Machine-learning estimates, not calculations

Crystal, Theory, Remark, Result
film of hexagonal TiSe(10-10) on cubic ScSb(100), ML-r²SCAN+rVV10, -, work of separation (WoS) 0.5 J/m²
Fd-3m PrPt2(110) on P6/mmm HfB2(10-11), ML-r²SCAN+rVV10, -, work of separation (WoS) 3.4 J/m²
film of cubic SrHg(100) on CsCl-type HoRh(110), ML-r²SCAN+rVV10, -, work of separation (WoS) 1.8 J/m²
C2/m Ga4GeO8(001) on I-42d CuBSe2(110), ML-r²SCAN+rVV10, -, work of separation (WoS) 0.9 J/m²
film of cubic Ti2C(100) on face-centered cubic Au(111), ML-r²SCAN+rVV10, -, work of separation (WoS) 2.7 J/m²
film of hexagonal YCu5(10-10) on trigonal SnS2(0001), ML-r²SCAN+rVV10, this method failed a lab check: work of separation, work of separation (WoS) 2.6 J/m²
film of face-centered cubic Al(100) on hexagonal Tm(0001), ML-r²SCAN+rVV10, -, work of separation (WoS) 2.8 J/m²
film of cubic SrPd2(111) on orthorhombic PbBr2(001), ML-r²SCAN+rVV10, this method failed a lab check: work of separation, work of separation (WoS) 1.1 J/m²
film of cubic LaH2(111) on L12-ordered CuAu3(100), ML-r²SCAN+rVV10, -, work of separation (WoS) 2.4 J/m²
film of rhombohedral CdCN2(11-20) on cubic KBr(110), ML-r²SCAN+rVV10, -, work of separation (WoS) 0.6 J/m²
film of tetragonal Mo5Ge3(110) on hexagonal WC(10-10), ML-r²SCAN+rVV10, -, work of separation (WoS) 4.2 J/m²
film of cubic Nb3Pt(110) on tetragonal CuGaS2(110), ML-r²SCAN+rVV10, this method failed a lab check: work of separation, work of separation (WoS) 2.9 J/m²
film of rhombohedral perovskite LaCuO3(01-12) on tetragonal Ba2HfS4(001), ML-r²SCAN+rVV10, this method failed a lab check: work of separation, work of separation (WoS) 1.2 J/m²
Im-3m W(100) on P6222 CrSi2(10-10), ML-r²SCAN+rVV10, this method failed a lab check: work of separation, work of separation (WoS) 5.3 J/m²
film of trigonal SrMg2N2(0001) on orthorhombic Ba2ZnAs2(010), ML-r²SCAN+rVV10, -, work of separation (WoS) 0.6 J/m²
film of cubic SrN2O6(100) on tetragonal SmSF(001), ML-r²SCAN+rVV10, -, work of separation (WoS) 0.3 J/m²
I4/mcm Ir3Si(001) on Pnma Pt3Ge2(101), ML-r²SCAN+rVV10, -, work of separation (WoS) 3.4 J/m²
P6/mmm MgB2(10-10) on Fm-3m HfO2(110), ML-r²SCAN+rVV10, this method failed a lab check: work of separation, work of separation (WoS) 2.3 J/m²
film of body-centered cubic Na(110) on cubic PtAl(110), ML-r²SCAN+rVV10, -, work of separation (WoS) 1.7 J/m²
film of hexagonal Zr3Al3C5(0001) on cubic MgAg(110), ML-r²SCAN+rVV10, -, work of separation (WoS) 2.1 J/m²
film of γ-Ni(110) on orthorhombic Si2N2O(100), ML-r²SCAN+rVV10, this method failed a lab check: work of separation, work of separation (WoS) 2.4 J/m²
film of tetragonal AgInSe2(110) on rhombohedral double perovskite Ba2BiSbO6(11-20), ML-r²SCAN+rVV10, -, work of separation (WoS) 0.6 J/m²
TiAl(101) on KBr(110) (rock salt structure), ML-r²SCAN+rVV10, this method failed a lab check: a work of adhesion's change between two substrates, interfacial cleavage energy 0.4 J/m²
film of hexagonal Hf(0001) on L12 TmIn3(111), ML-r²SCAN+rVV10, -, work of separation (WoS) 3 J/m²